According to ML-r²SCAN, Y2PdAg (P4/mmm) has a ρ × λ (worst axis) of 11 ×10⁻¹⁶ Ω m².